Machine-learning estimates, not calculations

At the ML-estimated r2SCAN+rVV10 level, a TlSe(100)/SrIn2P2(0001) junction shows a W_sep of 1.24 J/m^2.

According to ML-estimated r2SCAN+rVV10, a Ni3Si(111)/YSe(100) junction has a W_sep of 2.26 J/m^2.

At the ML-estimated r2SCAN+rVV10 level, a Ta2AlC(0001)/SiC2N4(111) junction (remark: this method failed a lab check: work of separation) shows a W_sep of 2.14 J/m^2.

According to ML-estimated r2SCAN+rVV10, Pm-3m NdB6(111) on Fm-3m TbAs(100) has a W_sep of 1.14 J/m^2.

According to ML-estimated r2SCAN+rVV10, a Cu2SnTe3(121)/Ta5Ge3(110) junction has a W_sep of 2.48 J/m^2.

At the ML-estimated r2SCAN+rVV10 level, a RhTe(10-11)/KN3(100) junction (remark: this method failed a lab check: work of separation) shows a W_sep of 0.31 J/m^2.

According to ML-estimated r2SCAN+rVV10, a Rb2O(111)/hexagonal MoTe2(0001) junction has a W_sep of 0.33 J/m^2.

According to ML-estimated r2SCAN+rVV10, an YB4(100)/PdSi(101) junction has a W_sep of 2.49 J/m^2.

According to ML-estimated r2SCAN+rVV10, C2/m TaAs2(20-1) on P-3m1 CaMg2N2(0001) (remark: this method failed a lab check: work of separation) has a W_sep of 1 J/m^2.

At the ML-estimated r2SCAN+rVV10 level, a Pt2Ge(11-21)/BaCu2O2(100) junction (remark: this method failed a lab check: work of separation) shows a W_sep of 1.3 J/m^2.

According to ML-estimated r2SCAN+rVV10, a ScB2(10-11)/TiW(100) [bcc (100)] junction has a W_sep of 3.7 J/m^2.

At the ML-estimated r2SCAN+rVV10 level, a TiTc(110)/LaTaO4(100) junction (remark: this method failed a lab check: work of separation) shows a W_sep of 1.54 J/m^2.

At the ML-estimated r2SCAN+rVV10 level, P4/mmm CoPt(001) on Pnma YCuS2(001) (remark: this method failed a lab check: work of separation) shows a W_sep of 1.86 J/m^2.

At the ML-estimated r2SCAN+rVV10 level, a Pt2Si(112)/VN(100) junction shows a W_sep of 1.6 J/m^2.

According to ML-estimated r2SCAN+rVV10, Fd-3m LaPt2(110) on P4mm BaTiO3(110) (remark: this method failed a lab check: work of separation) has a W_sep of 1.64 J/m^2.

At the ML-estimated r2SCAN+rVV10 level, a Cr2AlC(10-10)/Cu(100) junction shows a W_sep of 2.36 J/m^2.